Surrogate-model predictions for materials that may not exist (not calculations):

Se6H10O3 (P-1) | ML-r2SCAN + spin-orbit coupling | conduction band spin-splitting energy 0.0 meV
BKO₇Pa₂ (P4/mmm) | ML-r2SCAN + spin-orbit coupling | conduction band spin-splitting energy 0.0 meV